Rough figures, taken from calculations and perturbed at random

According to approximate HSE06, substitutional Zn on the Si site and the Li interstitial on neighbouring sites in diamond cubic Si has a binding energy for all-neutral constituents of 1.82 eV.
According to approximate r2SCAN, Al interstitial carrying total charge +3 in HfO2 (polar orthorhombic) (remark: 1 of the search's elastic bands or relaxations gave no result, which could hide a lower path) has a migration barrier (along [0 0 1]) of 1.93 eV.
At the approximate r2SCAN level, Br migration by the interstitial mechanism in SiO2 in P3221 (α-quartz, charge +1) shows a hopping barrier for long-range diffusion (along [0 0 1]) of 0.63 eV.
According to approximate HSE06, Ga on Hf's site next to Ta on Hf's site in HfZrO4 in Pc (an ordered alloy) (remark: some electrons of Ga_Hf–Ta_Hf(-4) may be the host's own; some electrons of Ga_Hf–Ta_Hf(-5) may be the host's own; Ga_Hf–Ta_Hf(-5) may not be converged; the host may rearrange around Ga_Hf–Ta_Hf(-5); the host may rearrange around Ga_Hf–Ta_Hf(-4)) has a ε(-4/-5) above the valence band maximum of 5.24 eV.